{"compound": "TiV2O7", "space_group": "Pa-3, No. 205", "system": "Rh_Ti", "method": "an ML model of the study of a defect (r2SCAN, against HSE06's band edges, with one trapped carrier's self-interaction removed)", "remark": "further charges may be stable", "defect formation energy at mid-gap under the most favorable growth conditions [eV]": 0.65}
{"compound": "MnFeSe2", "space_group": "I-42d, No. 122", "system": "P_Se, in the growth regime where the defect forms most readily", "method": "ML-r2SCAN with HSE06 band edges", "remark": "further charges may be stable", "formation energy for EF in the middle of the band gap [eV]": 0.93}
{"compound": "In3GaO6", "space_group": "Ia-3, No. 206", "system": "Na_i", "method": "an ML model of the study of a defect (r2SCAN, against HSE06's band edges)", "remark": "further charges may be stable", "defect formation energy at mid-gap under the most favorable growth conditions [eV]": 0.92}
{"compound": "MgSeO4", "space_group": "Cmcm, No. 63", "system": "F_O, in the growth regime where the defect forms most readily", "method": "ML-r2SCAN with HSE06 band edges", "remark": "further charges may be stable", "formation energy for EF in the middle of the band gap [eV]": 1.60}
{"compound": "Ba2Cr4Se13", "space_group": "P21/c", "system": "interstitial Pd, in the growth that favours it most", "method": "ML-r2SCAN with HSE06 band edges", "remark": "further charges may be stable", "formation energy for EF in the middle of the band gap [eV]": 1.04}
{"compound": "CaS", "space_group": "Fm-3m", "system": "Y on Ca's site, in the growth that favours it most", "method": "ML-r2SCAN with HSE06 band edges", "remark": "further charges may be stable", "formation energy for EF in the middle of the band gap [eV]": -1.18}
{"compound": "Ru2GeO4", "space_group": "I-42d", "system": "Co on Ru's site, in the growth that favours it most", "method": "ML-r2SCAN with HSE06 band edges", "remark": "further charges may be stable", "formation energy for EF in the middle of the band gap [eV]": 0.20}
{"compound": "BeAlAsTe", "space_group": "Pca21", "system": "S on As's site", "method": "an ML model of the study of a defect (r2SCAN, against HSE06's band edges)", "remark": "further charges may be stable", "defect formation energy at mid-gap under the most favorable growth conditions [eV]": 1.29}
{"compound": "SrNdAlGeO6", "space_group": "P42/m", "system": "interstitial H", "method": "an ML model of the study of a defect (r2SCAN, against HSE06's band edges)", "remark": "further charges may be stable", "defect formation energy at mid-gap under the most favorable growth conditions [eV]": 1.64}
{"compound": "CaSiO3", "space_group": "C2/c, No. 15", "system": "Mg_i", "method": "an ML model of the study of a defect (r2SCAN, against HSE06's band edges)", "remark": "further charges may be stable", "defect formation energy at mid-gap under the most favorable growth conditions [eV]": 0.16}
{"compound": "BaSr2F6", "space_group": "I4/mmm, No. 139", "system": "La_Sr, in the growth regime where the defect forms most readily", "method": "ML-r2SCAN with HSE06 band edges", "remark": "further charges may be stable", "formation energy for EF in the middle of the band gap [eV]": -2.67}
{"compound": "LaCuOSe", "space_group": "P4/nmm, No. 129", "system": "Ti_La, in the growth regime where the defect forms most readily", "method": "ML-r2SCAN with HSE06 band edges", "remark": "further charges may be stable", "formation energy for EF in the middle of the band gap [eV]": 1.77}